Estimates, from a fitted model

Columns: ML-estimated elastic constant c11 [GPa]; ML-estimated formation enthalpy [eV/atom]; ML-estimated melting point [K]
Sc5Si6Ni4Ge4: 222 -0.70 1513
CoBr3: 32.6 -0.59 503
Ge3Bi3AsPd3S12: 66 -0.40 964
Al0.8Co5.9408Rh0.3792W0.88: 303 -0.12 1564
CsEuAl2Cl9: 26.1 -2.20 666
Cs1.5Rb0.5 (Im-3m): 3.54 -0.06 318
LuAg: 115 -0.28 1538
In3Rh2: 196 -0.48 1429
CeFe2B2C: 322 -0.49 1833
CaF3K: 111 -3.74 1409
Er6Si7O23: 287 -3.56 2084
CoSF: 157 -1.31 1153
Ti0.97Y0.03O2: 289 -3.28 1987
EuCo4Sn6: 173 -0.25 1259
NbMn2Ge: 231 -0.35 1687
Mo3Sb3.17Te3.83: 146 -0.23 1429
CrGaPt: 257 -0.43 1487
Rb4Be2GeO6: 87 -2.25 1285
LiClO3: 52 -0.78 498
Ir0.756S0.084Ru0.06Os0.1: 504 0.01 2222
Ni0.98Ag0.02: 255 0.00 1672
YFe: 94 -0.05 1405
Mg4Al5Ni4W2: 199 -0.30 1356
Mo3Al6.3Te0.7: 242 -0.33 1809